Machine-learning estimates, not calculations

{"formula": "CuAu(101) on B-ended Mo2B(001) (CuAl2 structure)", "xc": "surrogate r²SCAN+rVV10", "remark": "this method has passed no lab check, and failed one on pairs that react", "work of separation (WoS) [J m-2]": 3.2}
{"formula": "I4_1md NbP(101) grown on P6_3/mmc Ti3Al(0001)", "xc": "surrogate r²SCAN+rVV10", "work of interfacial separation [J m-2]": 4.1}
{"formula": "Ti(0001)/Sc-ended ScB2(11−21) stack", "xc": "surrogate r²SCAN+rVV10", "remark": "this method has passed no lab check, and failed one on pairs that react", "work of separation (WoS) [J m-2]": 2.9}
{"formula": "I4122 CdAs2(100) on C2/c Ta2O5(100)", "xc": "surrogate r²SCAN+rVV10", "work of interfacial separation [J m-2]": 0.6}
{"formula": "Co(0001) on WC-ended W2C(110) (ζ-Fe2N structure)", "xc": "surrogate r²SCAN+rVV10", "remark": "this method has passed no lab check, and failed one on pairs that react", "work of separation (WoS) [J m-2]": 4.3}
{"formula": "I4/mcm BaTe2(112) grown on P6_3mc ZnO(10-10)", "xc": "surrogate r²SCAN+rVV10", "work of interfacial separation [J m-2]": 1}
{"formula": "Pm-3m NbRh3(100) grown on I4/mcm Ta2B(001)", "xc": "surrogate r²SCAN+rVV10", "work of interfacial separation [J m-2]": 5.4}
{"formula": "Pm-3m LiTl(100) grown on P-3m1 SiTe2(0001)", "xc": "surrogate r²SCAN+rVV10", "work of interfacial separation [J m-2]": 1.5}
{"formula": "I4/mmm WSi2(101) grown on I4/mcm Hf2Si(101)", "xc": "surrogate r²SCAN+rVV10", "work of interfacial separation [J m-2]": 3.9}
{"formula": "P6/mmm ZrB2(10-11) grown on Pnnm In4Te3(010)", "xc": "surrogate r²SCAN+rVV10", "remark": "this method failed a lab check: work of separation", "work of interfacial separation [J m-2]": 0.9}
{"formula": "P2_1/c ZrO2(11-1) grown on Fddd RuAl2(111)", "xc": "surrogate r²SCAN+rVV10", "work of interfacial separation [J m-2]": 1.8}
{"formula": "Fm-3m Pd(110) grown on Pa-3 PdSb2(110)", "xc": "surrogate r²SCAN+rVV10", "work of interfacial separation [J m-2]": 3.4}